According to ML-r²SCAN, Al4Ge2La2Ni (I4/mmm, no. 139) has a slope of ln(magnetic moment) vs. ln(volume) of 1.08. According to ML-r²SCAN, O4PrSr2 (C2/m, no. 12) has a minimal lattice thermal conductivity (k_min) of 0.90 W m-1 K-1. According to ML-r²SCAN+rVV10, As2Mg4RbSb (P4/mmm, no. 123) has a mh (∥ ab) of 1.01 m_e. According to ML-r²SCAN, Sc2Ta2Nb2PN (P1) has a volume per atom of 16.6 Å3/atom.